Estimated by a model fitted to DFT

crystal & case & method & remark & result \\
\hline
4H-SiC & Mg–Ga complex (Mg(C)–Ga(Si)) & ML-predicted HSE06 & - & binding energy (positive if they attract) (Fermi level at mid-gap) 0.48 eV \\
baddeleyite-type HfO2 & W–W complex (W(Hf)–W(Hf)) & estimated HSE06 & shallow levels aren't counted & transition level above valence band (-2/-3) 5.51 eV \\